These calculated values have been blurred a little, so none is exact

Formula	System	Method	Remark	E_B (neutral) [eV]
polar orthorhombic HfO2	nearest-neighbour configuration of the Mg-on-Hf substitution and substitutional Mg on the Hf site	approximate HSE06	the host may rearrange around Mg_Hf–Mg_Hf(0); the host may rearrange around Mg_Hf(0)	1.31